Machine-learning estimates, not calculations

Within estimated HSE06, the fluorine-sodium pair (F$_\text{O}$–Na$_\text{i}$) in monoclinic HfO$_2$ (P2$_1$/c, No. 14) is found to have a binding energy of the complex for neutral defects (energy released on pairing) of 0.7 eV.

Within ML-HSE06, the carbon-gallium pair (C$_\text{O}$–Ga$_\text{Al}$) in theta-Al$_2$O$_3$ is found to have a binding energy of the complex for neutral defects (energy released on pairing) of 0.15 eV.